Output of a DFT surrogate:

With ML-DFT (r2SCAN), we obtain for Ag3PS4 in Pmn21 (remark: without LO-TO splitting) a highest zone-center phonon of 527 cm⁻¹.

Calculations on SnFeF4 in #140 with ML-r2SCAN+U (remark: without LO-TO splitting) yield a highest zone-center phonon of 457 cm⁻¹.

Calculations on Ga13O2N11 in #1 with ML-DFT (r2SCAN) (remark: without LO-TO splitting) yield a highest zone-center phonon of 735 cm⁻¹.

With ML-DFT (r2SCAN), we obtain for MgTaVRh3Sb3 in #8 (remark: without LO-TO splitting) a highest zone-center phonon of 278 cm⁻¹.